Output of a DFT surrogate

Crystal, Space group, Method, Daylight transmittance of a 10 nm film [%]
Sm3Ga2, I4/mcm, ML-r2SCAN, 33.2